MgZn2SnPN5 (P21) by ML-DD-RSH-CAM with spin-orbit coupling -> predicted bandgap energy 3.51 eV
potassium lanthanum tetraphosphate (P3) by ML-hybrid DFT (HSE06) -> predicted bandgap energy 7.48 eV
ZrLa₃K₃S₈ (R3̄m) by ML-hybrid DFT (HSE06) -> predicted bandgap energy 3.04 eV
Ga₂PtCoO₆ (Pcca) by ML-hybrid DFT (HSE06) -> predicted bandgap energy 2.76 eV